Surrogate-model predictions

formula, functional, remark, result
Pm-3m Ti3InN(100)/I4/mmm TiAl3(001), estimated r²SCAN+rVV10, -, work of separation (WoS) 3.4 J m⁻²
R-3m Ca2PI(10-14)/Fm-3m KCl(110), estimated r²SCAN+rVV10, -, work of separation (WoS) 0.4 J m⁻²
Pm-3m RuAl(110)/Fm-3m Pt(100), estimated r²SCAN+rVV10, -, work of separation (WoS) 4.7 J m⁻²
R-3m RbErO2(10-14)/R3m KNO3(11-20), estimated r²SCAN+rVV10, -, work of separation (WoS) 0.6 J m⁻²
Pnnm Pd2B(110)/I-42d CuAlSe2(101), estimated r²SCAN+rVV10, this method failed a lab check: work of separation, work of separation (WoS) 1.1 J m⁻²
Al(111) on a TiSi-terminated Ti5Si3(10−11) substrate, estimated r²SCAN+rVV10, "this method has passed no lab check, and failed one on pairs that react", interfacial cleavage energy 2.5 J m⁻²
Im-3m Na(100)/I4/mcm Mo5Si3(100), estimated r²SCAN+rVV10, -, work of separation (WoS) 1.5 J m⁻²
R-3m MoB2(01-12)/P-3m1 Ti2O(01-11), estimated r²SCAN+rVV10, -, work of separation (WoS) 4.1 J m⁻²